Neural-network predictions for known or invented materials (not first-principles results):

Calculations on a native Zn interstitial (Znᵢ) in ZnCaO₂ [Pna2₁] (under the most favorable growth conditions for the defect) with ML-r2SCAN with HSE06 band edges (remark: further charges may be stable) yield a defect formation energy at mid-gap of 0.8 eV.
Calculations on Fe incorporated on the Zr sublattice (Fe_Zr) in ZrOSe [P4/nmm] (under the most favorable growth conditions for the defect) with ML-r2SCAN with HSE06 band edges (remark: further charges may be stable) yield a defect formation energy at mid-gap of 2.1 eV.
With ML-r2SCAN with HSE06 band edges, we obtain for Ga incorporated on the Si sublattice (Ga_Si) in MgSiP₂ [I4̄2d] (under the most favorable growth conditions for the defect) (remark: further charges may be stable) a defect formation energy at mid-gap of 0.8 eV.
Calculations on interstitial H in AgCuHgGeTe4 [I-4] with an ML model of the study of a defect (r2SCAN, against HSE06's band edges) (remark: further charges may be stable) yield an energy of formation of the defect with the Fermi energy at the gap centre, in the growth limit that favours it of 1.5 eV.